Surrogate-model predictions

compound  symmetry  system  method  result
m-HfO2  -  nearest-neighbour configuration of an extra Na atom between lattice sites and one Sn atom in place of a host Hf atom  ML-predicted HSE06  binding energy for Sn_Hf(0) + Na_i(+1) → Sn_Hf–Na_i(+1) 0.19 eV
4H-carborundum  -  complex formed by vanadium in an interstitial position and B at the Si position  surrogate HSE06 hybrid DFT  binding energy (positive if they attract) (B_Si(-1) + vanadium_i(0) → B_Si–vanadium_i(-1)) 1.04 eV
α-Al2O3  R-3c  complex of the Ga_O substitutional defect and the N interstitial at nearest-neighbour separation  ML-HSE06  neutral-state association energy 2.41 eV
silicon  -  Al on Si's site next to Bi on Si's site  ML-predicted HSE06  binding energy for all-neutral constituents 1.78 eV